ML estimates:

- CuPSe (Pnma, #62): ML-HSE06 predicted band gap E_g 0.00 eV
- (230) Be2SnGeN4 surface (Pmn2_1, #31): ML-r2SCAN E_vac − E_VBM 5.66 eV
- WN/ZnTe (001) stack: ML-r2SCAN energy per unit interface area -0.61 J/m²
- Ag2ZnSnTeS3 (Cm, #8): ML-r2SCAN ε_∞ 8.2
- TiHf/a-HfO2 interface, with 2 O/nm² at the interface: ML-r2SCAN (remark: a learned potential made the glass; this method failed a lab check) effective work function 3.55 eV
- (111) U4Zn3Cd9O24 surface (F-43m, #216): ML-r2SCAN surface energy 0.82 J/m²
- (111) Y4InSn4Ge4Bi3 surface (Cmcm, #63): ML-r2SCAN workfunction 3.98 eV
- IrLa2Y (R-3m, #166): ML-r2SCAN modulus of rigidity 15.1 GPa